Machine-learning estimates, not calculations

Task: estimate the ML-estimated HSE06 result for the Cd_Zr-Sc_Zr complex in Hf0.5Zr0.5O2 in hafnia's polar orthorhombic form, with Hf and Zr in alternate (001) planes.
Answer: binding energy (positive if they attract) (Cd_Zr(+1) + Sc_Zr(0) → Cd_Zr–Sc_Zr(+1)) 0.73 eV

Q: What does estimated HSE06 give for the W-on-Hf substitution in the first coordination shell of a single Na interstitial in monoclinic HfO2 (space group P21/c)?
A: The binding energy with pair and constituents neutral is 1.14 eV.

Q: What does surrogate HSE06 give for the 1NN complex of Na on the Zn sublattice with an extra F atom between lattice sites in zinc-blende ZnS?
A: The binding energy with the Fermi level at the valence band's top is 0.99 eV.

Q: What does estimated HSE06 give for Pt on Ge's site next to Zn on Ge's site in germanium?
A: The association energy for Pt_Ge(+1) + Zn_Ge(-2) + h⁺ → Pt_Ge–Zn_Ge(0) is 1.03 eV.

Q: What does estimated HSE06 give for the B_Si-Be_Si pair in alpha-quartz SiO2?
A: The binding energy at E_F = mid-gap is -0.95 eV.

Task: estimate the ML-HSE06 result for the nearest-neighbour pair of As at a site normally held by B and one Nb atom in place of a host B atom in bulk hexagonal BN.
Answer: reaction energy gain for As_B(0) + Nb_B(0) → As_B–Nb_B(0) 1 eV

Q: What does ML-estimated HSE06 give for a complex of a single Cl atom replacing As and Te on the As sublattice at nearest-neighbour separation in zinc-blende GaAs?
A: The energy lowering upon pairing, Cl_As(0) + Te_As(+1) → Cl_As–Te_As(+1) is 0.3 eV.

Task: estimate the ML-HSE06 result for the V_Zn-Co_i pair in wurtzite ZnO.
Answer: charge-conserving binding energy for v_Zn(-2) + Co_i(+2) → v_Zn–Co_i(0) 3.81 eV

Task: estimate the ML-estimated HSE06 result for Ga occupying one N site adjacent to Mn substituting for Ga in wurtzite GaN.
Answer: energy released by the reaction Ga_N(+2) + Mn_Ga(+1) → Ga_N–Mn_Ga(+3) 2.47 eV

Q: What does ML-HSE06 give for the nearest-neighbour pair of Ca occupying one In site and one I atom in place of a host O atom in bixbyite In2O3 (space group Ia-3)?
A: The binding energy when E_F lies at the conduction band's bottom is 0.72 eV.

Task: estimate the ML-estimated HSE06 result for a nearest-neighbor pair of interstitial nitrogen and chlorine at an oxygen site in β-Ga2O3.
Answer: binding energy, neutral complex from neutral partners 1.87 eV

Task: estimate the estimated HSE06 result for a silicon atom occupying a hafnium site beside magnesium substituting for hafnium in zircon-type HfSiO4.
Answer: binding energy with the Fermi level at the conduction band's bottom -0.95 eV

Task: estimate the surrogate HSE06 result for indium on the gallium site next to a C_i interstitial in zinc-blende GaP (space group F-43m).
Answer: charge-neutral pair binding energy 0.18 eV

Task: estimate the ML-estimated HSE06 result for one Ga atom in place of a host Sn atom as a nearest neighbour of the Be_i defect in alpha-SnO (space group P4/nmm).
Answer: charge-neutral pair binding energy 1.3 eV

Q: What does estimated HSE06 give for P on O's site next to interstitial H in monoclinic ZrO2?
A: The binding energy for E_F pinned at the host's own trapped hole's level is -0.79 eV.

Q: What does ML-HSE06 give for a complex of Te replacing a Si atom and a Li atom at an interstitial site in silicon?
A: The binding energy with the Fermi level at the conduction band's bottom is 0.43 eV.